Learned estimates of DFT results for possibly hypothetical materials (not simulated directly).

Calculations on Sm₂ReO₅ [P4/n] (at a temperature of 300 K) with ML-r2SCAN yield an isotopically pure lattice thermal conductivity of 4.2 W/m·K.
With ML-r2SCAN, we obtain for K₂Tl₂PtO₆ [C2/m] (at a temperature of 300 K) an isotopically pure lattice thermal conductivity of 4.2 W/m·K.
With ML-r2SCAN, we obtain for Ho₂Ga₂Ag₄B₂S₁₁ [P2₁/c] (at a temperature of 300 K) an isotopically pure lattice thermal conductivity of 0.51 W/m·K.
With ML-r2SCAN+rVV10, we obtain for Cs₂Sc₂PaTe₆ [C2/m] (temperature: 300) an isotope-pure κph at T = 300 K, averaged over directions (BTE, r2SCAN) of 1.16 W/m·K.